## PtSb₂Ga(001) surface (P4mm)
an ML model of the study of adsorption in HSE06 (starting from r2SCAN's structures) results
adsorption energy of H by HSE06: 0.13 eV

## ScVO4 (P21), (001) surface
ML-r2SCAN results
surface energy: 0.68 J/m²

## Fd-3m NdMg2(110) on Fddd InOF(101)
ML-r2SCAN+rVV10 with HSE06 band edges results
remark: this method failed a lab check; 4f levels left out
electron barrier: -0.50 eV

## HCuAsO₄ (P2₁/c), absolute temperature 300 K
ML-r2SCAN results
isotopically pure lattice thermal conductivity: 5.1 W/(m K)

## CsBaBiWO6 (P21)
ML-r2SCAN+rVV10 results
mean electron mass: 1.40 electron masses

## CaHgBi2 (I4/mmm), (114) surface
ML-r2SCAN results
work function: 3.85 eV

## FePaO₄ (Pca2₁)
ML-HSE06 results
predicted band gap: 3.41 eV

## AgSnTeO6 (C2/c), Sn migration by the vacancy mechanism, charge: 3, path: the easiest
ML-r2SCAN+rVV10 on a learned potential's paths results
migration barrier: 1.98 eV

## melt-quenched amorphous Ge₅As₅₃Te₂₄Se₁₈ (at.%)
ML-r2SCAN with HSE06's shift results
remark: a learned potential made the glass; this method failed a lab check
predicted Tauc gap: 0.89 eV

## Sc₂Pt₅Al(111) surface (Pbam)
ML-r2SCAN results
surface energy: 1.71 J/m²

## SrIrF₆ (R3̄)
ML-r2SCAN results
remark: without LO-TO splitting
top optical phonon: 616 cm⁻¹

## melt-quenched amorphous (SiO₂)₀.₉₆(MgO)₀.₀₄
ML-HSE06 results
remark: a learned potential made the glass
predicted gap with tail states: 6.13 eV

## Ti2CrB6 (P6/mmm), (10-10) surface
ML-r2SCAN results
work function: 4.29 eV

## MgMo₇(112) surface (P4/mmm)
ML-r2SCAN results
work function: 4.49 eV

## Tl₂BeCl₈ (C2/m)
ML-r2SCAN+rVV10 results
shear modulus: 6.2 GPa

## GaNb3N6 (R3), Ti on Nb's site
ML-HSE06 results
remark: further charges may be stable
transition level above valence band (0/-1): 0.19 eV

## Ti₃Mo/a-Al₂O₃ interface
ML-r2SCAN results
remark: a learned potential made the glass; this method failed a lab check
effective work function: 3.72 eV

## Sc₃Sn(221) surface (Pm3̄n)
ML-r2SCAN results
work function: 3.35 eV

## SrZr₂(InO)₂(PO₄)₄ (Pmc2₁)
ML-r2SCAN+U results
hole mass: 10.6 m_e

## BaGa2TiO6 (C2/c)
ML-r2SCAN results
remark: without LO-TO splitting
top optical phonon: 858 cm⁻¹

## largely disordered Mg/a-Al₂O₃ interface
ML-r2SCAN results
remark: a learned potential made the glass
unrelaxed work of separation: 1.93 J/m²

## melt-quenched amorphous (In₂O₃)₀.₅₇₁(Al₂O₃)₀.₃₃₃(ZnO)₀.₀₉₅
ML-r2SCAN with HSE06's shift results
remark: a learned potential made the glass; this method failed a lab check
predicted Tauc gap: 2.70 eV

## Ra2PtO4 (I4/mmm)
ML-revTPSS results
energy of formation: -1.79 eV per atom

## Ca₂Pd₃Si(011̄5) surface (R3̄m)
ML-r2SCAN results
surface energy: 1.06 J/m²

## Sc₅HfS₄(001) surface (C2/m)
ML-r2SCAN results
work function: 3.35 eV

## SnNb₄(PO₄)₄ (P1)
ML-r2SCAN+U results
mean electron mass: 9.1 electron masses

## film of ZnRh₂O₄(111) (Fd3̄m) on ZnO(112̄0) (P6₃mc)
ML-r2SCAN+rVV10 with HSE06 band edges results
valence offset (film less substrate): 0.70 eV

## amorphous Si65Y25La10 oxynitride with 9% N
an ML model of a learned potential results
density: 3.56 g/cm³

## MnI₂ (2L)
ML-r2SCAN+rVV10 results
remark: this method failed a lab check
work of separation: 0.198 J/m²

## Sr₂ZnAuN₄ (Pca2₁)
ML-r2SCAN results
predicted band gap: 0.00 eV

## Ni₂B on top of ZnO(0001̄)
ML-r2SCAN results
interface energy: 1.60 J/m²

## C14H10O6Se (P21/m)
ML-r2SCAN+rVV10 results
mean electron mass: 4.5 electron masses